# Surrogate-model predictions for real and hypothetical materials

Compound; Symmetry; Functional; Result
tetragonal Ba₄O₁₂Ti₃Zr; I4mm; ML-DFT-r2SCAN; electronic permittivity 5.23
tetragonal GdO₄Sb; I4₁md; ML-DFT-r2SCAN; electronic permittivity 4.12
monoclinic F₄Nb₄O₁₂PbSn₃; P2/c; ML-r²SCAN and r²SCAN+rVV10; electronic permittivity 4.93
trigonal KP₂Se₆Y; P312; ML-DFT-r2SCAN; electronic permittivity by r2SCAN 5.01
orthorhombic Ag₂TeO₄ (silver(I) tellurate); Fddd; ML-DFT-HSE06; electronic permittivity 3.84
orthorhombic Br₃KYb; Pnma; ML-DFT-HSE06; electronic permittivity 3.00
rhombohedral LiLuO₂; R3̄m; ML-DFT-HSE06; electronic permittivity 3.44
orthorhombic Ga₂GeMgP₄; Cmc2₁; ML-DFT-r2SCAN; electronic permittivity by r2SCAN 9.2
trigonal Ba₃Cu₃O₁₄P₂Te; P321; ML-DFT-r2SCAN; electronic permittivity 3.59
orthorhombic CaCrF₇Pb; Pnma; ML-r²SCAN+U and HSE06; electronic permittivity 2.55
rhombohedral C₃CdO₆Tl; R3; ML-DFT-HSE06; electronic permittivity 3.01
orthorhombic GaO₆Y₃; Cmc2₁; ML-DFT-r2SCAN; electronic permittivity by r2SCAN 3.85
monoclinic B₈CdO₁₄Sr; Pm; ML-DFT-r2SCAN; electronic permittivity 2.82
KErO2; I-42d; ML-PBE0; electronic permittivity 2.69
tetragonal F₅KORb₂Ti; I4mm; ML-r²SCAN and r²SCAN+rVV10; electronic permittivity 2.26
CaLa2Se2S2; P2/m; ML-DFT-HSE06; electronic permittivity 5.43
monoclinic BaCu₄N₄S₇; P2; ML-DFT-HSE06; electronic permittivity 5.49
rhombohedral CaFe₆O₁₈SnSr₆; R3̄; ML-DFT-r2SCAN; electronic permittivity 4.29
orthorhombic BaCu₂SiTe₄; I222; ML-DFT-HSE06; electronic permittivity 7.64
monoclinic F₅Na₂NbO; Cm; ML-DFT-HSE06; electronic permittivity 2.09
tetragonal AlGaSb₂; P4̄m2; ML-DFT-HSE06; electronic permittivity 11.6
cubic pyrochlore thulium digermanate; -; ML-DFT-r2SCAN; electronic permittivity by r2SCAN 4.02
monoclinic O₄SnSr₃; Cm; ML-DFT-HSE06; electronic permittivity 4.02
triclinic IKMo₃O₁₅Pb; P1̄; ML-DFT-HSE06; electronic permittivity 3.90